Estimated by a model fitted to DFT

estimated hybrid DFT (HSE06) predicts that Fe on Hf's site next to P on Hf's site in monoclinic HfO2 (P21/c) has a binding energy (isolated defects minus complex) for Fe_Hf[2-] + P_Hf[1+] -> (Fe_Hf–P_Hf)[1-] of 0.9 eV.